Rough figures, taken from calculations and perturbed at random

With approximate DFT-HSE06, we obtain for an Y–Zn defect pair (Y<sub>Al</sub>–Zn<sub>Al</sub>) in sapphire (Al<sub>2</sub>O<sub>3</sub>) a binding energy (positive if they attract) (Y_Al(0) + Zn_Al(+1) → Y_Al–Zn_Al(+1)) of 0.69 eV.
Calculations on a La–N defect pair (La<sub>Hf</sub>–N<sub>O</sub>) in monoclinic HfO<sub>2</sub> with approximate DFT-HSE06 (remark: La_Hf–N_O(+2) has rearranged away from the named sites; the host may rearrange around La_Hf–N_O(+2); La_Hf–N_O(+1) has rearranged away from the named sites; the host may rearrange around La_Hf–N_O(+1)) yield a transition level above valence band (+2/+1) of 1.28 eV.
With approximate DFT-HSE06, we obtain for a F–vacancy defect pair (F<sub>O</sub>–V<sub>O</sub>) in periclase (MgO) a binding energy (positive if they attract) (F_O(+1) + v_O(+2) → F_O–v_O(+3)) of -0.51 eV.
With approximate DFT-HSE06, we obtain for C on Si's site next to Sc on Si's site in 4H-SiC (space group P63mc) a transition level above valence band (+1/0) of 0.28 eV.
With approximate DFT-HSE06, we obtain for Hf on In's site next to Li on Zn's site in InGaZnO4 (space group P2/m) (an ordered alloy) a transition level above valence band (+2/+1) of -0.28 eV.
With approximate DFT-HSE06, we obtain for a C–Ti defect pair (C<sub>Si</sub>–Ti<sub>Si</sub>) in β-Si<sub>3</sub>N<sub>4</sub> a binding energy (positive if they attract) (C_Si(+1) + Ti_Si(0) → C_Si–Ti_Si(+1)) of 0.86 eV.
With approximate DFT-HSE06, we obtain for Be on B's site next to a vacancy of As in cubic BAs (space group F-43m) (remark: Be_B–v_As can rearrange into a lower defect; v_As(0) can rearrange into a lower defect) a binding energy (positive if they attract) (between neutral defects) of 2.25 eV.
Calculations on a C–N defect pair (C<sub>N</sub>–N<sub>O</sub>) in N2 O1 Si2 (space group #36) with approximate DFT-HSE06 yield a transition level above valence band (-1/-2) of 4.02 eV.
Calculations on an Al–H defect pair (Al<sub>Si</sub>–H<sub>i</sub>) in α-quartz SiO<sub>2</sub> with approximate DFT-HSE06 yield a binding energy (positive if they attract) (Al_Si(-1) + H_i(+1) → Al_Si–H_i(0)) of 2.15 eV.
Calculations on a Te–vacancy defect pair (Te<sub>Sb</sub>–V<sub>Ga</sub>) in zincblende GaSb (space group #216) with approximate DFT-HSE06 yield a transition level above valence band (-1/-2) of -0.03 eV.
With approximate DFT-HSE06, we obtain for an Al–C defect pair (Al<sub>B</sub>–C<sub>N</sub>) in h-BN (space group #194) a binding energy (positive if they attract) (between neutral defects) of -0.61 eV.
Calculations on a Si–H defect pair (Si<sub>La</sub>–H<sub>i</sub>) in A-La<sub>2</sub>O<sub>3</sub> with approximate DFT-HSE06 yield a binding energy (positive if they attract) (Si_La(+1) + H_i(-1) → Si_La–H_i(0)) of 0.4 eV.
Calculations on N migration by the interstitial mechanism in GeO2 (space group P3121) (α-quartz, charge +3) with approximate DFT-r2SCAN yield a migration barrier (along [0 0 1]) of 1.18 eV.
Calculations on a Ge–Si defect pair (Ge<sub>Y</sub>–Si<sub>Y</sub>) in cubic Y<sub>2</sub>O<sub>3</sub> (space group #206) with approximate DFT-HSE06 yield a transition level above valence band (0/-2) of 4.83 eV.
With approximate DFT-HSE06, we obtain for a F–vacancy defect pair (F<sub>O</sub>–V<sub>Zr</sub>) in ordered Hf<sub>0.5</sub>Zr<sub>0.5</sub>O<sub>2</sub> (space group #7) (an ordered alloy) (remark: F_O–v_Zr(+1) can rearrange into a lower defect; the host may rearrange around F_O–v_Zr(+1); F_O–v_Zr can rearrange into a lower defect; v_Zr(0) can rearrange into a lower defect; the host may rearrange around v_Zr(0); v_Zr can rearrange into a lower defect) a binding energy (positive if they attract) (F_O(+1) + v_Zr(0) → F_O–v_Zr(+1)) of 0.7 eV.
Calculations on substitutional Cd on the Ga site (Cd<sub>Ga</sub>) in wurtzite GaN (space group #186) with approximate DFT-HSE06 yield a transition level above valence band (0/-1) of 0.41 eV.
Calculations on interstitial vanadium diffusion in zincblende GaP (charge state +2, unpaired electrons: 3) with approximate DFT-r2SCAN yield a migration barrier (in all three dimensions) of 1.27 eV.
Calculations on a N–Nb defect pair (N<sub>O</sub>–Nb<sub>Sn</sub>) in tetragonal rutile SnO<sub>2</sub> with approximate DFT-HSE06 (remark: N_O–Nb_Sn(+6) may not be converged; the host may rearrange around N_O–Nb_Sn(+6); N_O(+5) can rearrange into a lower defect; N_O(+5) may not be converged; the host may rearrange around N_O(+5)) yield a binding energy (positive if they attract) (N_O(+5) + Nb_Sn(+1) → N_O–Nb_Sn(+6)) of -0.09 eV.
With approximate DFT-HSE06, we obtain for interstitial vanadium diffusion in tetragonal SnO (charge state +3) (remark: The search reached its limit of time before it had tried every likely hop, so a lower path is likelier than usual; r2SCAN's barrier changed by +0.93 eV from the smaller supercell to the larger, so it may not be converged in the cell's size; The lowest form's or the saddle's largest moves, in the smaller cell and then in HSE06, add up to over 0.8 Å, so HSE06's value is less sure) a migration barrier (within the (0 0 1) plane) of 1.44 eV.
Calculations on Co migration by the interstitial mechanism in AlN (space group P63mc) (wurtzite, charge +1, unpaired electrons: 2) with approximate DFT-r2SCAN yield a migration barrier (within the (0 0 1) plane) of 1.76 eV.
Calculations on a divacancy (V2) (V<sub>C</sub>–V<sub>C</sub>) in cubic diamond (C) with approximate DFT-HSE06 yield a transition level above valence band (0/-1) of 2.6 eV.
With approximate DFT-HSE06, we obtain for a C–Se defect pair (C<sub>S</sub>–Se<sub>S</sub>) in 2H-MoS<sub>2</sub> a binding energy (positive if they attract) (between neutral defects) of 0.22 eV.
Calculations on Pt on Si's site next to interstitial Na in diamond cubic Si (space group Fd-3m) with approximate DFT-HSE06 yield a binding energy (positive if they attract) (Pt_Si(-1) + Na_i(+1) → Pt_Si–Na_i(0)) of 0.87 eV.
With approximate DFT-HSE06, we obtain for S<sub>i</sub> migration in bixbyite Sc<sub>2</sub>O<sub>3</sub> (charge state -2) (remark: In r2SCAN a form with the displaced host atom further from the guest, or the host further rearranged, lies up to 1.1 eV below the lowest compact form) a migration barrier (in all three dimensions) of 1.56 eV.